Rough figures, taken from calculations and perturbed at random

Mn atom at an interstitial site carrying total charge +1 in GeO2 (P42/mnm) (rutile, unpaired electrons: 4) was studied in approximate r2SCAN (remark: At the lowest form or the saddle a carrier is only weakly bound, and spreads over much of the supercell), where its energy barrier for diffusion (excluding formation) (along [0 0 1]) equals 1.05 eV.
Within approximate r2SCAN, substitutional Sn on the Ga sublattice diffusing with a Ga vacancy carrying total charge -2 in zinc-blende GaSb is found to have a diffusion barrier (in all three dimensions) of 1.75 eV.
Sn(i)(0) in SiGe, ordered as zinc blende (the real alloy is random) was studied in approximate r2SCAN, where its migration barrier (in all three dimensions) equals 1.16 eV.
The -1 state of interstitially diffusing F in bixbyite In2O3 was studied in approximate r2SCAN, where its rate-limiting migration barrier (in all three dimensions) equals 1.79 eV.
Pd substituting Nb and migrating via a Nb vacancy in Nb (bcc) was studied in approximate r2SCAN, where its long-range migration barrier (in all three dimensions) equals 1.12 eV.
B_int^+1 in 4H-SiC was studied in approximate r2SCAN, where its migration barrier (within the (0 0 1) plane) equals 0.72 eV.
Within approximate HSE06, vanadium migration by the interstitial mechanism in WS2 (P63/mmc) (bulk 2H, charge +2, unpaired electrons: 3) (remark: r2SCAN's barrier changed by -0.15 eV from the smaller supercell to the larger, so it may not be converged in the cell's size) is found to have a migration energy for two-dimensional diffusion in the (0 0 1) plane of 1.62 eV.
Within approximate r2SCAN, Ti-site Zr with an adjacent Ti vacancy in TiSi2 (Fddd) (C54) is found to have a kinetic barrier to long-range diffusion (in all three dimensions) of 4.29 eV.
Boron migration by the interstitial mechanism in SnO (P4/nmm) (tetragonal, charge +1) was studied in approximate r2SCAN (remark: r2SCAN's barrier changed by +0.57 eV from the smaller supercell to the larger, so it may not be converged in the cell's size), where its migration barrier (within the (0 0 1) plane) equals 1.14 eV.
Within approximate HSE06, diffusing He interstitials carrying total charge 0 in β-Si3N4 is found to have an activation energy for migration (along [0 0 1]) of 0.39 eV.
Within approximate HSE06, the interstitial Mn atom in charge state +1 in Si (Fd-3m) (diamond-cubic, unpaired electrons: 4) is found to have a migration energy (in all three dimensions) of 0.71 eV.
Within approximate r2SCAN, Ti atom at an interstitial site in charge state +2 in zinc-blende CdTe (unpaired electrons: 2) is found to have an energy barrier for diffusion (excluding formation) (in all three dimensions) of 0.58 eV.
Mo on Ta moving with a neighbouring V_Ta in TaC (rock-salt) was studied in approximate r2SCAN (remark: The lowest form has the vacancy as far from the guest as the definition allows, so they may repel, and be kept together only by the definition), where its energy barrier for diffusion (excluding formation) (in all three dimensions) equals 5.05 eV.
The +1 state of the Br interstitial in zinc-blende BAs was studied in approximate r2SCAN, where its long-range migration barrier (in all three dimensions) equals 1.04 eV.
Within approximate HSE06, Pt in interstitial configuration in charge state +2 in anatase TiO2 is found to have a migration barrier (in all three dimensions) of 1.85 eV.
Hf atom at an interstitial site with charge +4 in orthorhombic YF3 was studied in approximate r2SCAN (remark: The lowest form's or the saddle's largest moves, in the smaller cell and then in HSE06, add up to over 0.8 Å, so HSE06's value is less sure), where its long-range migration barrier (along [0 1 0]) equals 2.08 eV.
Within approximate r2SCAN, Ga-site Sc with an adjacent Ga vacancy in the -3 charge state in zinc-blende GaAs is found to have a migration enthalpy (in all three dimensions) of 2 eV.
Pt_int carrying total charge 0 in InP (zinc-blende) was studied in approximate r2SCAN, where its migration energy (in all three dimensions) equals 0.84 eV.
Within approximate r2SCAN, vacancy-mediated Sn diffusion in Ru (P63/mmc) (hcp, on Ru's site, paired with a vacancy of Ru) is found to have a rate-limiting migration barrier (at least along [1 0 0]) of 2.44 eV.
Ta migration by the vacancy mechanism in Rh (Fm-3m) (fcc, on Rh's site, paired with a vacancy of Rh) was studied in approximate r2SCAN, where its activation energy for migration (in all three dimensions) equals 1.37 eV.
Substitutional S on the O sublattice diffusing with a O vacancy with charge +2 in hafnon, HfSiO4 was studied in approximate HSE06, where its migration barrier (in all three dimensions) equals 2.15 eV.
Within approximate HSE06, Ta migration by the interstitial mechanism in Al2O3 (R-3c) (corundum, charge +5) (remark: 1 of the search's elastic bands or relaxations gave no result, which could hide a lower path; In r2SCAN a form with the displaced host atom further from the guest, or the host further rearranged, lies up to 0.3 eV below the lowest compact form) is found to have a migration barrier (along [0 0 1]) of 5.18 eV.
Within approximate r2SCAN, H_int(+1) in LaAlO3 (rhombohedral) is found to have a long-range migration barrier (in all three dimensions) of 0.16 eV.
Pd on interstitial sites, q = +2 in tetragonal SrTiO3 was studied in approximate HSE06, where its long-range migration barrier (in all three dimensions) equals 3.17 eV.
The -2 state of C(O) diffusing via V(O) in BeO (P63mc) (wurtzite) was studied in approximate HSE06 (remark: At the highest saddle the closed shell isn't the lowest electronic state), where its migration barrier (within the (0 0 1) plane) equals 5.19 eV.
Within approximate HSE06, the +3 state of Al interstitial in Ga2O3 (C2/m) (β-phase) is found to have a diffusion barrier (along [0 0 1]) of 1.08 eV.
Pt-site Zn with an adjacent Pt vacancy in Pt (fcc) was studied in approximate r2SCAN, where its hopping barrier for long-range diffusion (in all three dimensions) equals 0.96 eV.